According to ML-r²SCAN, rhombohedral Al3 Cr1 Mg2 Se8 (space group R3̄m, No. 166) has an effective mass of conduction electrons within the a–b plane of 1.09 m0.